Formula; Symmetry; Case; Functional; Ionization energy [eV]
Sb₃CuSiS₇ (101̄0); P6₃; from the bulk band edges; ML-r2SCAN; 5.6
BaTeO2(SO4); P212121; (110) surface, from the bulk band edges; ML-HSE06; 7.3
C₁₆H₂₀O₂ (201̄); P1̄; from the bulk band edges; ML-r2SCAN+U; 5.4
YNbON2; P1; (1-11) surface, from the bulk band edges; ML-r2SCAN+U; 5.5
RaHfS3; Pnma; (001) surface, from the bulk band edges; ML-HSE06; 6.5
GaFeTeO₆ (100); P4₂nm; from the bulk band edges; ML-r2SCAN; 8.4
Rb2MoS4; Pnma; (001) surface, from the bulk band edges; ML-r2SCAN+rVV10; 5.2
Na₃OAt (210); Pm3̄m; from the bulk band edges; ML-r2SCAN; 4.3
Ga₂GeS (101); I4̄2d; from the bulk band edges; ML-r2SCAN; 5.0
Rb₄Li₃Ag₉S₈ (130); C2/m; from the bulk band edges; ML-HSE06; 4.4
Ca₂C (110); Fm3̄m; from the bulk band edges; ML-HSE06; 3.1
LaAg(CO₃)₂ (001); C2/c; from the bulk band edges; ML-HSE06; 7.8
KPO3LuH3; P21/c; (001) surface, from the bulk band edges; ML-HSE06; 6.0
CdBeS₂ (110); I4̄2d; from the bulk band edges; ML-r2SCAN+rVV10; 6.4
potassium cuprate(III); Im3̄; (211) face, from the bulk band edges; ML-r2SCAN+U; 5.1
Ba3Ge2O7; Cmmm; (010) surface, from the bulk band edges; ML-HSE06; 3.9